formula	space group	system	method	remark	result
Sc$_2$(TeO$_4$)$_3$ (0001)	R$\bar{3}$c	from the bulk band edges	ML-r2SCAN meta-GGA	-	ionization energy 7.98 eV
MnZn$_7$Rh$_4$O$_{16}$	Imma	-	ML-r2SCAN meta-GGA	-	predicted E$_{gap}$ 0.00 eV
KBeCrS$_3$	Cmcm	-	ML-r2SCAN+rVV10	-	B$_0$ 48.4 GPa
Nb4N5 on Si(001), with segregated Te	-	-	ML-r2SCAN with HSE06 band edges	this method failed a lab check	n-SBH 0.50 eV